However they are worded, all statements below give machine-learned estimates of the named method's results, not calculations or measurements. Some random noise has been added.

With surrogate r2SCAN+rVV10, the interfacial work of separation for RuAl(110) bonded to IrO2(110) (rutile structure) with H impurities at 6.7e14 cm⁻² in between (remark: this method has passed no lab check, and failed one on pairs that react) is about 2.1 J/m2.
For the vacancy-dopant cluster In3PV in silicon (remark: all defects neutral), the surrogate HSE06 total vacancy-dopant binding energy is 6.1 eV.
We report the surrogate r2SCAN+rVV10 relaxed separation work for the Ni(001)/Mg-ended cubic perovskite-type KMgF3(001) junction incorporating an amount of Ti equivalent to 0.38 ML (remark: this method failed a lab check: a work of adhesion's change between two substrates) as about 1.45 J/m2.
In surrogate r2SCAN+rVV10, the work of adhesion (energy per area to part the interface into relaxed surfaces, leaving the impurity where the energy is lower) associated with an overlayer of Cu(111) on HfSiO4(100) (zircon structure) with 7.7 atoms/nm² of O at the buried interface (remark: this method failed a lab check: a work of adhesion's change between two substrates) is 1.7 J/m2.
Surrogate r2SCAN predicts the work of separation after relaxation for NiAl(110) on N-ended ε-Fe2N-type Ta2N(-12-11) with 13.7 atoms/nm² of Cl trapped beneath the film (remark: not checked against measurements) to be about 1.3 J/m2.
Within the surrogate HSE06 approximation, the pair stabilization energy (energy saved by combining two neutral defects into a neutral complex) for the first-neighbour pair formed by the Mg_Si substitutional defect and Pd at a site normally held by Si in SiGe, ordered as zinc blende (the real alloy is random) takes the value 0.37 eV.
Going by surrogate r2SCAN, the energy of segregation (dopant at the optimal interface site minus dopant in the semiconductor) for interstitial Fe at the interface of SiGe(110) with an overlayer of NiGe (remark: an idealized interface) should be -2.9 eV.
Checked the surrogate HSE06 neutral complex binding energy for the Cu-on-Ge substitution and a single Co interstitial side by side in germanium and got about 1.7 eV.
The neutral-pair binding energy that surrogate HSE06 assigns to a defect pair in SiC (F-43m) with a single Ag interstitial next to interstitial Al is 1.7 eV.
Here the pair dissociation energy (energy needed to split the neutral pair into isolated neutral defects) for the Cl_i defect immediately neighbouring F occupying one O site in α-Al2O3 is given by surrogate HSE06 as 6.4 eV.
Question: For the Se_Ge substitutional defect in the first coordination shell of the Al interstitial in Ge (Fd-3m) (remark: all defects neutral), what is the defect-pair binding energy in surrogate HSE06? Answer: 2.0 eV.
